| Formula | Theory | Remark | Effective work function (EWF) [eV] |
|---|---|---|---|
| crystalline NbScN2/a-SiO2 | ML-r²SCAN | a learned potential made the glass; this method failed a lab check | 3.4 |
| largely disordered CrHf on amorphous ZrO2 | ML-r²SCAN | a learned potential made the glass; this method failed a lab check | 3.6 |
| Os3Hf on amorphous ZrO2 with 2 O/nm² between them | ML-r²SCAN | a learned potential made the glass; this method failed a lab check | 4.2 |
| Ba3In/a-HfO2 | ML-r²SCAN | a learned potential made the glass; this method failed a lab check | 3.2 |
| crystalline Ag3Ti/a-ZrO2 | ML-r²SCAN | a learned potential made the glass; this method failed a lab check | 3.8 |
| Pt3Co/a-HfSiO4, with 7 O/nm² at the interface | ML-r²SCAN | a learned potential made the glass; this method failed a lab check | 6.4 |
| Be3Zr/a-HfO2 | ML-r²SCAN | a learned potential made the glass; this method failed a lab check | 3.6 |
| BeHf/a-Al2O3, with 4.5 O/nm² at the interface | ML-r²SCAN | a learned potential made the glass; this method failed a lab check | 3.6 |
| LuTc/a-SiO2 | ML-r²SCAN | a learned potential made the glass; this method failed a lab check | 3.4 |
| crystalline Mo3VN4/a-HfSiO4, with 7 O/nm² at the interface | ML-r²SCAN | a learned potential made the glass; this method failed a lab check | 5.8 |
| TiSi/a-Al2O3, with 7 O/nm² at the interface | ML-r²SCAN | a learned potential made the glass; this method failed a lab check | 4.3 |
| largely disordered LaRe/a-ZrO2 | ML-r²SCAN | a learned potential made the glass; this method failed a lab check | 3.5 |
| crystalline Zr3Mo/a-SiO2 | ML-r²SCAN | a learned potential made the glass; this method failed a lab check | 3.6 |
| crystalline Ta3TiC4/a-Al2O3 | ML-r²SCAN | a learned potential made the glass; this method failed a lab check | 4.0 |
| crystalline CuMo/a-ZrO2, with 2 O/nm² at the interface | ML-r²SCAN | a learned potential made the glass; this method failed a lab check | 4.2 |
| crystalline Ru3Al on amorphous ZrO2 | ML-r²SCAN | a learned potential made the glass; this method failed a lab check | 4.3 |
| crystalline Cd3Nb/a-HfO2 | ML-r²SCAN | a learned potential made the glass; this method failed a lab check | 3.8 |
| CdMg/a-ZrO2 | ML-r²SCAN | a learned potential made the glass; this method failed a lab check | 3.5 |
| largely disordered WZn/a-HfO2 | ML-r²SCAN | a learned potential made the glass; this method failed a lab check | 3.9 |
| Tl3Cu/a-ZrO2 | ML-r²SCAN | a learned potential made the glass; this method failed a lab check | 3.9 |
| Ni3Ba/a-Al2O3 | ML-r²SCAN | a learned potential made the glass; this method failed a lab check | 3.4 |
| MoZn on amorphous SiO2 | ML-r²SCAN | a learned potential made the glass; this method failed a lab check | 4.0 |
| CaV/a-HfO2 | ML-r²SCAN | a learned potential made the glass; this method failed a lab check | 3.3 |
| largely disordered PbZn/a-HfO2 | ML-r²SCAN | a learned potential made the glass; this method failed a lab check | 4.0 |